Machine-learning estimates, not calculations

estimated HSE gives a La–Na defect pair (LaZr–NaZr) in ordered Hf0.5Zr0.5O2 (Pc) (ordered alloy phase) an E_bind (La_Zr′ + Na_Zr× → (La_Zr–Na_Zr)′, > 0 is attractive) of 0.59 eV.
surrogate HSE predicts that a F–Fe defect pair (F_i–Fe_i) in ferroelectric orthorhombic HfO2 has an E_bind (F_i× + Fe_i••• → (F_i–Fe_i)•••, > 0 is attractive) of 0.64 eV.
surrogate HSE predicts that a N–Ti defect pair (NP–TiIn) in zinc-blende InP (F-43m) has an E_bind (N_P× + Ti_In× → (N_P–Ti_In)×, > 0 is attractive) of 0.13 eV.
ML-estimated HSE gives a Te–H defect pair (Te_C–H_i) in 4H-SiC an E_bind (Te_C•• + H_i• → (Te_C–H_i)•••, > 0 is attractive) of -0.61 eV.
ML-HSE predicts that a Ti–C defect pair (Ti_Mg–C_i) in rock-salt MgO (remark: shallow levels aren't counted) has an E(+/0) - E_VBM of 3.86 eV.
ML-estimated HSE predicts that interstitial H next to interstitial vanadium (V, which isn't a vacancy) in diamond-cubic Ge (Fd-3m) has an E_bind (Fermi level at the conduction band minimum, > 0 is attractive) of 1.48 eV.
ML-estimated HSE gives a F–Sn defect pair (FO–SnY) in cubic Y2O3 an E_bind (neutral defects, > 0 is attractive) of 2.37 eV.
estimated HSE predicts that a vacancy–Be defect pair (V_Ga–Be_i) in beta-Ga2O3 (remark: shallow levels aren't counted) has an E(2+/+) - E_VBM of 0.77 eV.
surrogate HSE predicts that a Co–Co defect pair (Co_i–Co_i) in diamond cubic Si (remark: shallow levels aren't counted) has an E(+/0) - E_VBM of 0.77 eV.
ML-estimated HSE predicts that a Ba–vacancy defect pair (BaSi–VO) in α-quartz SiO2 has an E_bind (Fermi level at the conduction band minimum, > 0 is attractive) of 1.42 eV.
estimated HSE predicts that a C–Ni defect pair (C_i–Ni_i) in cubic BN (remark: shallow levels aren't counted) has an E(+/0) - E_VBM of 2.89 eV.
ML-estimated HSE gives a Sc–Te defect pair (ScHf–TeO) in hafnon (HfSiO4) (remark: shallow levels aren't counted) an E(5+/4+) - E_VBM of 0.07 eV.